We used a machine-learned model to estimate what the named method would give for every value below; these are not calculations or measurements. Some random noise has been added.

[ML-estimated HSE06] The binding energy for neutral defects (positive = bound) for interstitial Co next to interstitial O in theta-Al2O3 (C2/m) is about 3.8 eV.
Property: association energy (isolated defects minus complex) for neutral defects; system: a defect pair of Pt in an interstitial position and a Zr atom occupying an In lattice site in CuAu-type In0.5Ga0.5As (chemically ordered alloy); ML-estimated HSE06 value: 1.0 eV.
For a vacancy on the silicon sublattice neighboring copper at an interstitial site in zinc blende silicon carbide, the ML-estimated HSE06 binding energy of the complex (positive = bound) for neutral defects is 6.7 eV.
Note on H in an interstitial position neighboring Y-site Si in C-type Y$_2$O$_3$: binding energy (positive means attraction) for neutral pair from neutral constituents with ML-estimated HSE06 is 1.0 eV.
The binding energy (positive if they attract) (between neutral defects) that ML-estimated HSE06 assigns to a Ta interstitial paired with C incorporated on the O sublattice in bixbyite In$_2$O$_3$ (Ia$\bar{3}$) is 3.53 eV.
The short answer is that the ML-estimated HSE06 pairing energy for neutral pair from neutral constituents (positive if bound) for the Br-Y pair (Br_C–Y_C) in carbon (C) (Fd-3m, #227) is 5.9 eV.
Density functional theory with ML-estimated HSE06 puts the complex binding energy (positive = bound) for neutral defects for V<sub>O</sub>-Ru<sub>Al</sub> in rhombohedral AlLaO<sub>3</sub> (R-3c) at 1.5 eV.
ML-estimated HSE06 | a tin–strontium defect pair (Sn(In)–Sr(Ga)) in CuAu-type InGaAs2 (long-range-ordered alloy) | complex binding energy for neutral pair from neutral constituents (energy cost of separating the pair) | about 1.23 eV
Method: ML-estimated HSE06; property: pair stabilization energy (energy saved by combining two neutral defects into a neutral complex); structure: the Sn_W substitutional defect immediately neighbouring nickel substituting for W in 1L-WS2; value: 0.95 eV.
The association energy (neutral pair from neutral constituents, positive = bound) for Br on O's site next to interstitial vanadium in InGaZnO4 (P2/m, an ordered alloy), according to ML-estimated HSE06, is -0.7 eV.
The table lists the ML-estimated HSE06 association energy (neutral defects, > 0 is attractive) for Ag_B–Mnᵢ in BN (F4̄3m) as about 4.35 eV.
Our ML-estimated HSE06 estimate of the complex binding energy (positive means attraction) for neutral defects for a W–Au defect pair (W_Al–Au_i) in θ-Al2O3 is 0.9 eV.
Checked the ML-estimated HSE06 E_bind for neutral pair from neutral constituents (positive means attraction) for interstitial Ru next to interstitial Zr in cubic Y2O3 (Ia-3) and got 2.56 eV.
Note on Al in an interstitial position next to Na in an interstitial position in CuAu-I ordered In0.5Ga0.5As (No. 115, an ordered alloy): complex binding energy (neutral defects, positive if bound) with ML-estimated HSE06 is about 0.43 eV.
For a system consisting of Br_Te-As_Cd in cadmium telluride (CdTe), the ML-estimated HSE06 E_b (positive = bound) for neutral defects is about 0.2 eV.
Method: ML-estimated HSE06; property: binding energy of the complex (neutral pair from neutral constituents, positive means attraction); structure: a chromium interstitial defect paired with antimony at the oxygen position in alpha-aluminum(III) oxide (R-3c, No. 167); value: about 4.6 eV.
The ML-estimated HSE06 binding energy for neutral defects (energy cost of separating the pair) for a vacancy of O next to interstitial Li in rutile GeO2 (P42/mnm) is 0.4 eV.
In the case of a zirconium–aluminum defect pair (Zrᵢ–Alᵢ) in 2H-WS₂, the binding energy (positive if they attract) (between neutral defects) from ML-estimated HSE06 is about 0.53 eV.
